Surrogate-model predictions (not first-principles results):

According to ML-r2SCAN+rVV10, Cd₂ZnAsI₃ (201̄) [No. 6] (from the bulk band edges) has an ionization potential of 5.61 eV.

At the ML model of a dielectric-dependent hybrid+SOC level, the β-AlGaO₃/β-Al₀.₅In₀.₂₅Ga₁.₂₅O₃ heterojunction on a (010) β-In₀.₂₅Ga₁.₇₅O₃ substrate (remark: this method failed a lab check) shows a hole barrier from the first layer into the second of -0.08 eV.